| Compound | Symmetry | Theory | Interband ε2 (5 eV) |
|---|---|---|---|
| N8Au2In3 | Cmmm | ML-r2SCAN meta-GGA | 5.29 |
| Ba6PdPtMg | P312 | ML-r2SCAN meta-GGA | 2.49 |
| Rh4Ag2SnSi | P4/mmm | ML-r2SCAN meta-GGA | 6.31 |
| Fe2Ir3Sn | P-3m1 | ML-r2SCAN meta-GGA | 8.9 |
| LaYRuPd | F-43m | ML-r2SCAN meta-GGA | 8.49 |
| Cu4Se | P-42_1c | ML-r2SCAN meta-GGA | 7.17 |
| SrMnCu6 | P4/mmm | ML-r2SCAN meta-GGA | 4.58 |
| Sr2Mn2Ta | C2/m | ML-r2SCAN meta-GGA | 3.81 |
| Sr2Sc3Al6Sb4Pd25 | I4/mmm | ML-r2SCAN meta-GGA | 6.05 |
| Ti6RuIr | I4/mmm | ML-r2SCAN meta-GGA | 10.6 |
| Ba2Au7Ga2 | C2/m | ML-r2SCAN meta-GGA | 5.15 |
| Y2NiHf6 | Fm-3m | ML-r2SCAN meta-GGA | 6.98 |